Predictions of a model fitted to DFT for known or invented materials

At the ML-DFT-r2SCAN level, Cu2Tl3OsO6 (space group No. 12) shows a cohesive energy per atom with spin-orbit coupling (SOC) of 3.94 eV atom⁻¹.